formula; space group; functional; remark; result
1L MoSi₂N₄ supported on Td-WTe₂; -; ML-r2SCAN+rVV10 with HSE06 band edges; this method failed a lab check; n-SBH 0.9 eV
Li₈Mn₃Ge₄O₁₅; Cm; ML-HSE06; -; formation energy per atom -2.0 eV/atom